Machine-learning estimates, not calculations

According to surrogate HSE06, B on Hf's site next to Ca on Hf's site in monoclinic HfO2 (P21/c) (remark: shallow levels aren't counted) has a (0/−) defect level above the top of the valence band of 0.93 eV.

According to ML-HSE06, the Cl–Bi complex (Cl_i–Bi_Ge) in diamond-cubic Ge (Fd-3m) (remark: shallow levels aren't counted) has a (2+/+) defect level above the top of the valence band of 0.33 eV.

According to ML-predicted HSE06, the Co–Zr complex (Co_i–Zr_Zn) in wurtzite ZnO (remark: shallow levels aren't counted) has a (3+/2+) defect level above the top of the valence band of 2.3 eV.

According to ML-predicted HSE06, Mn on In's site next to Re on In's site in bixbyite In2O3 (Ia-3) (remark: shallow levels aren't counted) has a (2+/+) defect level above the top of the valence band of 2.27 eV.

According to estimated HSE06, Mn on Sc's site next to interstitial Co in cubic Sc2O3 (Ia-3) (remark: shallow levels aren't counted) has a (3+/2+) defect level above the top of the valence band of 1.25 eV.

At the ML-predicted HSE06 level, Cd on Ga's site next to Cu on Ga's site in zinc-blende GaP (F-43m) (remark: shallow levels aren't counted) shows a (0/−) defect level above the top of the valence band of 0.12 eV.

At the estimated HSE06 level, the Li–La complex (Li_i–La_Zr) in monoclinic ZrO2 (P2_1/c) (remark: shallow levels aren't counted) shows a (0/−) defect level above the top of the valence band of 5.19 eV.

At the ML-estimated HSE06 level, the Hf–Ga complex (HfLa–GaLa) in hexagonal La2O3 (P-3m1) (remark: shallow levels aren't counted) shows a (+/−) defect level above the top of the valence band of 4.29 eV.

According to ML-estimated HSE06, the H–Zn complex (H_i–Zn_Si) in alpha-quartz SiO2 (remark: shallow levels aren't counted) has a (+/0) defect level above the top of the valence band of 0.74 eV.

According to ML-HSE06, In on C's site next to interstitial Ni in 4H-SiC (P63mc) (remark: shallow levels aren't counted) has a (+/0) defect level above the top of the valence band of 1.24 eV.

At the ML-estimated HSE06 level, As on F's site next to interstitial H in CaF2 (Fm-3m) (remark: shallow levels aren't counted) shows a (5+/3+) defect level above the top of the valence band of 1.87 eV.

At the ML-estimated HSE06 level, the Nb–Al complex (NbGa–AlGa) in CuAu-type In0.5Ga0.5As (atomically ordered alloy) (remark: shallow levels aren't counted) shows a (2+/0) defect level above the top of the valence band of 0.32 eV.

According to estimated HSE06, the vacancy–Se complex (VSi–SeO) in sinoite (Si2N2O) (remark: shallow levels aren't counted) has a (0/−) defect level above the top of the valence band of 3.28 eV.

At the ML-estimated HSE06 level, the Ti–Sc complex (TiGe–ScGe) in rutile GeO2 (P4_2/mnm) (remark: shallow levels aren't counted) shows a (+/0) defect level above the top of the valence band of 0.16 eV.

According to ML-predicted HSE06, the Na–Ga complex (NaMo–GaMo) in molybdenite (MoS2) (P6_3/mmc) (remark: shallow levels aren't counted) has a (2−/3−) defect level above the top of the valence band of 0.87 eV.

At the ML-predicted HSE06 level, the F–Cu complex (FO–CuAl) in corundum (Al2O3) (remark: shallow levels aren't counted) shows a (2+/+) defect level above the top of the valence band of 0.14 eV.

At the surrogate HSE06 level, Te on Se's site next to interstitial H in 2H-WSe2 (P63/mmc) (remark: shallow levels aren't counted) shows a (+/0) defect level above the top of the valence band of 1.36 eV.

According to ML-HSE06, the O–Na complex (OC–NaC) in diamond (C) (remark: shallow levels aren't counted) has a (−/2−) defect level above the top of the valence band of 3.4 eV.

According to estimated HSE06, Sc on Al's site next to Se on N's site in wurtzite AlN (P63mc) (remark: shallow levels aren't counted) has a (0/−) defect level above the top of the valence band of 5.57 eV.

According to ML-estimated HSE06, K on Ga's site next to interstitial C in zinc-blende GaAs (F-43m) (remark: shallow levels aren't counted) has a (+/0) defect level above the top of the valence band of 0.08 eV.

According to ML-HSE06, S on N's site next to interstitial Be in beta-Si3N4 (P63/m) (remark: shallow levels aren't counted) has a (3+/+) defect level above the top of the valence band of 2.35 eV.

According to ML-predicted HSE06, the Y–As complex (YHf–AsHf) in ordered Hf0.5Zr0.5O2 (Pc) (atomically ordered alloy) (remark: shallow levels aren't counted) has a (2−/4−) defect level above the top of the valence band of 4.92 eV.

According to ML-predicted HSE06, the Sn–Ba complex (SnIn–BaIn) in zincblende InP (remark: shallow levels aren't counted) has a (+/0) defect level above the top of the valence band of 0.09 eV.

At the surrogate HSE06 level, the La–Cl complex (LaGa–ClN) in wurtzite GaN (remark: shallow levels aren't counted) shows a (2+/0) defect level above the top of the valence band of 3.03 eV.